According to ML-r2SCAN meta-GGA, La on a-Al₂O₃ (remark: a learned potential made the glass; this method failed a lab check) has an effective work function of 3.5 eV.
According to ML-r2SCAN meta-GGA, crystalline IrV on amorphous Al2O3 with 7 O/nm² between them (remark: a learned potential made the glass; this method failed a lab check) has an effective work function of 5.3 eV.